cubic Co$_2$VIn (Fm$\bar{3}$m, No. 225)
functional: an ML model of the bands' velocities (r2SCAN, with PBEsol's spin-orbit correction)
intraband plasma energy at the r2SCAN level: 2.6 eV